| crystal | functional | remark | ΦBn [eV] |
|---|---|---|---|
| TiN(110)/1L-phosphorene | ML-r2SCAN+rVV10 with HSE06 band edges | this method failed a lab check | 0.42 |